Estimated by a model fitted to DFT

β-Ga2O3 (No. 12), W_Ga–Na_Ga center by ML-HSE06 hybrid DFT => association energy ((Na_Ga–W_Ga)¹⁺ formed from Na_Ga²⁻ + W_Ga³⁺, positive if bound) 2.57 eV
m-HfO2, Zr_Hf–Mo_Hf center by ML-estimated HSE06 hybrid DFT => association energy (Fermi level at the host's own trapped hole's level, positive if bound) -0.01 eV
monoclinic ZrO2 (P21/c), Ge on Zr's site next to W on Zr's site by estimated HSE06 hybrid DFT => association energy ((Ge_Zr–W_Zr)²⁺ formed from Ge_Zr⁰ + W_Zr²⁺, positive if bound) 0.47 eV
alpha-Al2O3, Nb_Al–Mg_Al center by surrogate HSE06 hybrid DFT => association energy (neutral defects, positive if bound) 4.94 eV